Estimates, from a fitted model

For each compound: ML-estimated Debye temperature [K]; ML-estimated volume per atom [Å³]
SrBi2O4: 200, 18.2
orthorhombic LuNi0.68Ge3.03Sn0.1 (Cmmm): 310, 18.0
YbGaAu: 200, 20
Co1.7Sn0.3CrGa: 400, 12.7
SrCr2Au2: 190, 21
KAl0.99Ga0.01Ge: 260, 26
K0.14Sr0.86Fe2As2: 260, 19.5
AsIrSi: 380, 15.9